The following values are all machine-learning estimates of the named functional's results, rather than calculations or measurements. Some random noise has been added.

At the ML-HSE06 level, the binding energy (positive if they attract) (between neutral defects) for the P–Re complex (P_O–Re_La) in A-lanthanum sesquioxide is 1.7 eV.
For the Au(001)/PtCoO₂(011̄2) (delafossite type) interface after the addition of P at an areal density of 12.7 nm^-2 (remark: not checked against measurements), we find the ML-r2SCAN relaxed work of separation (cost per unit area of detaching the film, with the impurity on the more favourable face) to be about 1.12 J/m^2.
For reference, the ML-HSE06 binding energy (positive if they attract) (between neutral defects) for the V_Se–O_Se complex in 2H-WSe2 is 0.5 eV.
Method: ML-HSE06; property: sequential binding energy (energy with which the preformed neutral cluster holds one further neutral interstitial); structure: the complex formed when interstitial Na joins a single Si4V defect in diamond-cubic Ge (Fd-3m, cubic); value: 1.32 eV.
Method: ML-r²SCAN+rVV10; property: relaxed film-substrate work of separation; structure: the Ir(111)-on-HfO₂(111) (baddeleyite structure) interface carrying an amount of N equivalent to 0.60 ML (remark: this method failed a lab check: a work of adhesion's change between two substrates); value: about 0.8 J/m^2.
Estimated relaxed separation work (lower of the values for leaving the impurity on the film or on the substrate) for Au(111) bonded to Mo-terminated Mo₃Si(001) (A15 type) with F at 14.0 atoms per nm² in between (remark: this method has passed no lab check, and failed one on pairs that react) (ML-r²SCAN+rVV10): 0.4 J/m^2.
Evaluating the work of adhesion (energy per area to part the interface into relaxed surfaces, leaving the impurity where the energy is lower) for Ta₂C(011̄1) (anti-CdI2 type) coated with Al₃Sc(111), with O at 9.8 atoms per nm² at the boundary (remark: not checked against measurements) with ML-r2SCAN gives 1.2 J/m^2.
Within the ML-r2SCAN approximation, the dopant segregation energy (best interface site relative to the semiconductor interior, negative if the interface is preferred) for Ru at an interstitial site at the boundary between Ge(100) and a film of SrSi (remark: an idealized interface) takes the value -2.17 eV.
Applied to the (S_i–Ni_Si) defect complex in Si, ML-HSE06 gives the E_bind (positive means attraction) for neutral pair from neutral constituents as 1.69 eV.
For reference, the ML-HSE06 binding energy (positive if they attract) (between neutral defects) for a Mn(i)-Na(Ge) pair in diamond-cubic germanium is 2.4 eV.
With the ML-HSE06 functional, the binding energy (neutral defects, positive = bound) for substitutional barium paired with substitutional indium in elemental silicon-I works out to 1.0 eV.
The ML-HSE06 functional places the total neutral-cluster binding energy for a vacant site bordered by two As in substitutional positions in diamond cubic Si (#227) at 3.69 eV.
With the ML-HSE06 functional, the pair binding energy (neutral defects, positive means attraction) for a Zn–W defect pair (Zn_Si–W_i) in zircon (ZrSiO4) works out to 7.51 eV.
Modelling the Cd_Ge–Te_Ge complex in α-Ge with ML-HSE06, one finds that the binding energy E_b for neutral pair from neutral constituents (energy released on pairing) is about 2.49 eV.
Question: For the complex formed by arsenic on the sulfur site and manganese at an interstitial site (As_S–Mn_i) in 2H-tungsten disulfide (No. 194), what is the pairing energy (neutral pair from neutral constituents, positive = bound) in ML-HSE06? Answer: about 1.7 eV.
In the case of an interface between LaGe and SiGe(100) containing a single Cu interstitial (remark: an idealized interface), the segregation energy (dopant energy at the best interface site minus that inside the semiconductor) from ML-r2SCAN is -1.51 eV.
Applied to the S-on-Si substitution at the plane of contact between HfH₂ and Si(111) (remark: an idealized interface), ML-r2SCAN gives the bulk-to-interface transfer energy (dopant energy at the best interface site minus that in the semiconductor) as -3.2 eV.
